* Sr0.5Pb0.5Hf0.25Ti0.75O3/BiGa0.25Sc0.75O3 on K0.5Na0.5TaO3(001): an ML model of a dielectric-dependent hybrid+SOC (remark: this method failed a lab check) hole barrier from the first layer into the second -0.03 eV
* CaGa2GeS6 (001) in P-1, no. 2: ML-r2SCAN surface energy 0.29 J/m2